The ML-estimated energy gap of Cs4Yb3LuCdS9 is of order 2.26 electron volts. The ML-estimated energy gap of CoBiSbS4 is of order 0.57 electron volts. The ML-estimated energy gap of Cu1.97Zn0.98Ge0.09As0.93S3.84O0.16 is of order 1.81 electron volts. The ML-estimated energy gap of GaN0.5As0.5 (space group P63mc, No. 186) is of order 1.36 electron volts. The ML-estimated melting point of intermetallic RbMgZn13Co2 is of order 1003 K. The ML-estimated energy gap of Zn0.8Pb0.2O is of order 2.69 electron volts. The ML-estimated enthalpy of formation ΔH_f of NdV3O9 (neodymium vanadium oxide) [P21/m, No. 11] is of order -2.73 eV/at.. The ML-estimated static dielectric constant of LiGeBiF4 is of order 16.8.